Machine-learning estimates, not calculations

alpha-Al2O3 (R-3c), Ti on Al's site next to interstitial Cu; ML-predicted HSE06 hybrid DFT (remark: shallow levels aren't counted); (0/+1) level relative to the valence band maximum 5.34 eV
cubic diamond (C), substitutional Cl paired with substitutional Ga; ML-estimated HSE06 hybrid DFT (remark: shallow levels aren't counted); (+1/+2) level relative to the valence band maximum 2.01 eV